ML-r²SCAN gives a dilute V solute in Zr (P6/mmm) a solution energy E_sol (elemental solute reference) of 0.61 eV.